The following values are all machine-learning estimates of the named functional's results, rather than calculations or measurements. Some random noise has been added.

We report the ML-HSE06 hybrid DFT binding energy (positive if they attract) (between neutral defects) for the Si–Si complex (Si<sub>O</sub>–Si<sub>O</sub>) in bixbyite In<sub>2</sub>O<sub>3</sub> as 0.44 eV.
Density functional theory with ML-r²SCAN+rVV10 puts the interfacial work of separation for Sn(100) in contact with NbO(110) (niobium monoxide structure) across an interface containing 1.31 ML of H (remark: this method has passed no lab check, and failed one on pairs that react) at 0.9 J/m2.
Modelling the Sr_Ge-Ta_i complex in Ge with ML-HSE06 hybrid DFT, one finds that the binding energy Eb (positive if bound) for neutral pair from neutral constituents is 2.4 eV.
ML-HSE06 hybrid DFT | the Ni–Ni complex (Ni_{i}–Ni_{i}) in diamond-cubic Ge (Fd-3m) | binding energy (neutral pair from neutral constituents, isolated defects minus complex) | 0.7 eV
Next is the Al_i defect at the interface between Ag₃Sb and Si(111) (remark: an idealized interface), where ML-r2SCAN meta-GGA puts the interface segregation energy (referenced to the dopant inside the semiconductor, negative if the best interface site attracts it) at -1.9 eV.
Evaluating the sequential binding energy (energy with which the preformed neutral cluster holds one further neutral interstitial) for a complex of one vacancy and two Sn on adjoining lattice sites in diamond-cubic Ge (Fd-3m) with the O interstitial attached with ML-HSE06 hybrid DFT gives 1.3 eV.
Using ML-r2SCAN meta-GGA, we find that the bulk-to-interface transfer energy (dopant energy at the best interface site minus that in the semiconductor) for Ta on Si(110) with one C atom in an interstitial position at the interface (remark: an idealized interface) is about -2.71 eV.
Property: dopant segregation energy; system: the Sc interstitial in the interfacial region of Hf (hcp)/Si(001) (remark: an idealized interface); ML-r2SCAN meta-GGA value: -2.0 eV.
Checked the ML-r²SCAN+rVV10 relaxed separation work (lower of the values for leaving the impurity on the film or on the substrate) for Ag(111) bonded to Ni₂Si(210) (Co2Si structure) with 1.25 ML of F in between (remark: this method has passed no lab check, and failed one on pairs that react) and got 0.87 J/m2.
ML-r²SCAN+rVV10 | a film of Au(001) on Sc₂O₃(110) (bixbyite structure) with O impurities at 1.3e15 cm⁻² at the interface (remark: this method failed a lab check: a work of adhesion's change between two substrates) | work of separation after relaxation | about 1.1 J/m2
If you need the film-substrate work of separation (including relaxation, with the impurity remaining on the surface where it is more stable) for the Au(001)/Li₂SiO₃(100) (lithium metasilicate structure) stack with H at a dose of 7.0e14 cm^-2 between the layers (remark: this method failed a lab check: a work of adhesion's change between two substrates), ML-r²SCAN+rVV10 gives 0.6 J/m2.
